Estimates, from a fitted model

# ML-estimated formation energy [eV/atom]; ML-estimated highest zone-center phonon frequency [cm^-1]; ML-estimated Vickers hardness [GPa]; ML-estimated thermal conductivity [W/(m K)]; ML-estimated bulk modulus K [GPa]
IrC, 0.21, 750, 16.7, 53, 311
MoTi12, -0.02, 274, 2.89, 11.9, 108
Ca3Ge4, -0.57, 259, 3.66, 9.0, 53
Zr2Fe3Te14, -0.43, 242, 1.89, 1.16, 32.7
orthorhombic ZnH2 (space group Pnma), 0.05, 1840, 1.80, 4.44, 21.9
YbSb6TlSe11, -0.47, 224, 1.04, 0.57, 40.0
LaTi4, 0.02, 244, 2.33, 5.9, 72
H3RhO8, -0.45, 2490, 2.39, 3.10, 18.9
Mn6Al6Si2O25, -2.64, 937, 12.3, 4.62, 131
Rb4H6Pd, -0.30, 1311, 1.44, 1.62, 13.6
Ca(ReO4)2, -2.03, 1020, 3.24, 2.47, 26.5
La0.7Ce0.3Br2.25I0.75, -2.19, 192, 0.98, 0.59, 27.1
Hg2ZnTe3, -0.29, 178, 0.60, 1.01, 43.8
Mn0.88Ta0.12O2, -2.04, 785, 12.0, 7.9, 190
YMo2, 0.01, 290, 5.2, 24.5, 150
Si2BiF11, -3.04, 834, 2.74, 1.27, 24.7